Machine-learning estimates, not calculations

{"compound": "NaF (110)/TiAl (101) interface", "method": "ML-r2SCAN+rVV10", "remark": "this method failed a lab check: a work of adhesion's change between two substrates", "interface separation energy [J/m^2]": 0.77}
{"compound": "orthorhombic Ag2SO4 (001) grown on orthorhombic SiSe2 (100)", "method": "ML-r2SCAN+rVV10", "work of separation per unit area [J/m^2]": 0.35}
{"compound": "orthorhombic ScSi (010) grown on NaCl-type HgPo (100)", "method": "ML-r2SCAN+rVV10", "work of separation per unit area [J/m^2]": 1.66}
{"compound": "hexagonal Pt2Si3 (0001) grown on orthorhombic NiGe (101)", "method": "ML-r2SCAN+rVV10", "work of separation per unit area [J/m^2]": 2.56}